Estimated by a model fitted to DFT

Task: estimate the ML-predicted r²SCAN+rVV10 result for cubic Th(111) grown on cubic ThO2(111) (remark: this method failed a lab check: work of separation).
Answer: work of separation 1.2 J/m²

Q: What does ML-predicted r²SCAN+rVV10 give for hexagonal TaSi2(10-10) grown on tetragonal TaO2(100)?
A: The work of separation is 2 J/m².

Task: estimate the ML-predicted r²SCAN+rVV10 result for Cmcm TiSi2(001) on Fm-3m PbS(110) (remark: this method failed a lab check: work of separation).
Answer: work of separation 0.9 J/m²

Q: What does ML-predicted r²SCAN+rVV10 give for monoclinic NbTe2(20-1) grown on trigonal SrMg2N2(0001) (remark: this method failed a lab check: work of separation)?
A: The work of separation is 0.7 J/m².

Q: What does ML-predicted r²SCAN+rVV10 give for cubic Cu3Au(100) grown on cubic KMgH3(100) (remark: this method failed a lab check: work of separation)?
A: The work of separation is 0.7 J/m².

Task: estimate the ML-predicted r²SCAN+rVV10 result for Pnnm CuSe2(010) on F-43m ZnS(100) (remark: this method failed a lab check: work of separation).
Answer: work of separation 0.5 J/m²

Q: What does ML-predicted r²SCAN+rVV10 give for monoclinic CuAl(001) grown on cubic TiCoSb(110) (remark: this method failed a lab check: work of separation)?
A: The work of separation is 2.5 J/m².

Task: estimate the ML-predicted r²SCAN+rVV10 result for the Ru(0001)/W2C(101) interface (remark: this method has passed no lab check, and failed one on pairs that react).
Answer: work of separation 4.9 J/m²

Task: estimate the ML-predicted r²SCAN+rVV10 result for cubic AuZn(111) grown on cubic Ti3InN(111).
Answer: work of separation 2.9 J/m²

Task: estimate the ML-predicted r²SCAN+rVV10 result for Fm-3m Pt(100) on Fm-3m DyH2(111).
Answer: work of separation 4 J/m²

Q: What does ML-predicted r²SCAN+rVV10 give for orthorhombic RuAl2(111) grown on orthorhombic DyCl3(001)?
A: The work of separation is 0.7 J/m².

Task: estimate the ML-predicted r²SCAN+rVV10 result for cubic ThO2(110) grown on tetragonal NdOCl(001).
Answer: work of separation 0.5 J/m²

Q: What does ML-predicted r²SCAN+rVV10 give for hexagonal Co(10-11) grown on tetragonal MgTa2O6(100) (remark: this method failed a lab check: work of separation)?
A: The work of separation is 1.3 J/m².

Q: What does ML-predicted r²SCAN+rVV10 give for trigonal CaMg2Bi2(0001) grown on rhombohedral CaSnO3(0001)?
A: The work of separation is 1 J/m².

Q: What does ML-predicted r²SCAN+rVV10 give for cubic Ti2C(111) grown on orthorhombic InS(101) (remark: this method failed a lab check: work of separation)?
A: The work of separation is 3.7 J/m².

Q: What does ML-predicted r²SCAN+rVV10 give for cubic YAg(100) grown on tetragonal Ba2OTe(001) (remark: this method failed a lab check: work of separation)?
A: The work of separation is 0.6 J/m².

Task: estimate the ML-predicted r²SCAN+rVV10 result for P4/mbm Hf3Ge2(111) on P63/mmc Lu(10-11).
Answer: work of separation 3.2 J/m²

Q: What does ML-predicted r²SCAN+rVV10 give for the Zr(0001)/SrHfO3(001) interface (remark: this method failed a lab check: a work of adhesion's change between two substrates)?
A: The work of separation is 2.1 J/m².

Q: What does ML-predicted r²SCAN+rVV10 give for rhombohedral PtTe(0001) grown on rhombohedral Mo3Te4(01-12)?
A: The work of separation is 0.3 J/m².

Q: What does ML-predicted r²SCAN+rVV10 give for I4/mmm In(101) on P21/c Ba2Bi2O5(100) (remark: this method failed a lab check: work of separation)?
A: The work of separation is 0.7 J/m².

Q: What does ML-predicted r²SCAN+rVV10 give for tetragonal Gd2BiO2(001) grown on monoclinic HfTe3(001)?
A: The work of separation is 2.2 J/m².

Task: estimate the ML-predicted r²SCAN+rVV10 result for hexagonal YSi2(10-10) grown on orthorhombic PbBr2(001) (remark: this method failed a lab check: work of separation).
Answer: work of separation 0.4 J/m²

Q: What does ML-predicted r²SCAN+rVV10 give for orthorhombic Pd3Te2(110) grown on cubic Pd(100)?
A: The work of separation is 2.6 J/m².

Q: What does ML-predicted r²SCAN+rVV10 give for rhombohedral CaPtF6(01-12) grown on hexagonal GaN(11-20)?
A: The work of separation is 0.9 J/m².

Q: What does ML-predicted r²SCAN+rVV10 give for Fm-3m Co2MnGe(100) on P63/mmc Ru(10-10)?
A: The work of separation is 5.2 J/m².

Q: What does ML-predicted r²SCAN+rVV10 give for tetragonal Zr3Ge(100) grown on cubic NbRh3(100)?
A: The work of separation is 4.6 J/m².

Task: estimate the ML-predicted r²SCAN+rVV10 result for orthorhombic CaTi2O4(001) grown on orthorhombic Cr3C2(001).
Answer: work of separation 2.5 J/m²

Q: What does ML-predicted r²SCAN+rVV10 give for cubic AuZn(100) grown on hexagonal C(0001)?
A: The work of separation is 0.4 J/m².

Task: estimate the ML-predicted r²SCAN+rVV10 result for the TiAl(101)/BaF2(110) interface (remark: this method failed a lab check: a work of adhesion's change between two substrates).
Answer: work of separation 0.6 J/m²

Q: What does ML-predicted r²SCAN+rVV10 give for cubic Pd3Sn(111) grown on cubic Ag(100)?
A: The work of separation is 2.4 J/m².

Q: What does ML-predicted r²SCAN+rVV10 give for orthorhombic MoP2(010) grown on hexagonal Mg(0001)?
A: The work of separation is 1.5 J/m².

Q: What does ML-predicted r²SCAN+rVV10 give for trigonal SiTe2(10-10) grown on hexagonal V2AlC(10-10)?
A: The work of separation is 1.4 J/m².